A fitted model's guesses for materials that may not exist (not calculations):

## P63/mmc WSe2(0001) on R-3m NaInS2(10-14)
ML-r2SCAN+rVV10 with HSE06 band edges results
band offset VBM(film) − VBM(substrate): 0.9 eV